Estimates, from a fitted model

# ML-estimated Debye temperature [K]
Pr2CoAl4Ge2: 350
GdGa<sub>4</sub>Co: 330
TaMnSn: 300
SbPPt: 360
Sc<sub>3</sub>Fe<sub>5</sub>Se<sub>12</sub>: 230
MnSn: 300
As0.1Sb0.9 [R-3m]: 210
Gd<sub>0.4</sub>Sm<sub>0.6</sub>S: 260